Estimated by a model fitted to DFT

- hexagonal AlN(10-10) deposited on cubic TmN(100): ML-estimated r2SCAN+rVV10 work of separation 1.7 J/m²
- rhombohedral Zr3O(10-11) deposited on cubic Ca(100): ML-estimated r2SCAN+rVV10 work of separation 1.6 J/m²
- cubic NbRh3(100) deposited on tetragonal BaMoO4(001): ML-estimated r2SCAN+rVV10 (remark: this method failed a lab check: work of separation) work of separation 1.8 J/m²
- Fm-3m LaMg3(110) on Fm-3m RbI(110): ML-estimated r2SCAN+rVV10 (remark: this method failed a lab check: work of separation) work of separation 0.4 J/m²
- tetragonal HfSiO4(101) deposited on trigonal MgBr2(0001): ML-estimated r2SCAN+rVV10 work of separation 0.4 J/m²
- cubic TiC(100) deposited on cubic CdF2(110): ML-estimated r2SCAN+rVV10 (remark: this method failed a lab check: work of separation) work of separation 1.3 J/m²
- tetragonal Gd2BiO2(001) deposited on orthorhombic PtGeSe(100): ML-estimated r2SCAN+rVV10 (remark: this method failed a lab check: work of separation) work of separation 2.6 J/m²
- tetragonal Pt2Si(100) deposited on orthorhombic Sc2Te3(001): ML-estimated r2SCAN+rVV10 (remark: this method failed a lab check: work of separation) work of separation 1.4 J/m²